Estimates, from a fitted model

ML-estimated a lattice parameter [ångströms]
Ca6V9S22I2 (R-3) is 10.1
CsH₃Ba₃SN₂O₃ (I4₁/a, no. 88) is 7.8
B2Ce3Co13 (P6/mmm) is 5.14
LaSeCl (P4/nmm, no. 129) is 4.46
Ba₅Rh₃ (I4/mcm, no. 140) is 8.8
K₂CdC₄O₄ (Fd3̄m, no. 227) is 9.3
MgFe₄Sb₂ (P4₂/mnm, no. 136) is 7.5
LiErSn (P6₃mc, no. 186) is 5.14
NdFe₀.₃₆Ni₀.₃₆Bi₂.₁₄ (P4/nmm, no. 129) is 6.8
GdBeAgP₂ (P3̄m1, no. 164) is 3.95
Cs₂KLuI₆ (Fm3̄m, no. 225) is 12.4
Rb₄BeN₂ (R3̄m, no. 166) is 5.01
OsGe₀.₁Sb₁.₉Te (Im3̄, no. 204) is 9.6
LuS₂O₅ (I4/mmm, no. 139) is 8.2
RhCoMg (F4̄3m, no. 216) is 5.01
Sr₂LiCoN₁.₇O₀.₃ (P4₂/mnm, no. 136) is 6.19
Sr₂H₃Br (P3̄m1, no. 164) is 4.19
ordered BaI₀.₅Br₁.₅ (P3̄m1, no. 164) is 4.98
TlMgCO3F (P-62m) is 6.6
KInBr3 (P-3) is 8.5
K2V3O7 (P31c) is 8.1
Co₃Si₅Ni₂ (P4/mnc, no. 128) is 4.96
LuFeIn (F4̄3m, no. 216) is 6.9
AgLaTe₂ (R3̄m, no. 166) is 5.69